Estimated by a model fitted to DFT

compound; space group; system; method; migration barrier [eV]
silicon carbide; F-43m; diffusion of the Zr_C-Va_C complex, 3C, charge state +1; ML-predicted HSE06; 6.15
Al2O3; R-3c; Te migration by the vacancy mechanism, corundum, on O's site, paired with a vacancy of O, charge -2; ML-r2SCAN; 5.12
HfZrO4; Pc; Ta migration by the interstitial mechanism, ordered ferroelectric, charge +3; estimated r2SCAN; 2.35
LaAlO3; R-3c; Nb migration by the interstitial mechanism, rhombohedral, charge +5; estimated r2SCAN; 3.26
aluminum arsenide; F-43m; He_i diffusion, zinc-blende, charge state 0; ML-HSE06; 0.87
cadmium telluride; F-43m; C_i diffusion, zinc-blende, charge state +2; ML-predicted r2SCAN; 0.81
Ga2O3; C2/m; Re migration by the interstitial mechanism, β-phase, charge +4; ML-estimated r2SCAN; 1.6
beryllium oxide; P63mc; Mo_i diffusion, wurtzite, charge state +1; estimated r2SCAN; 1.59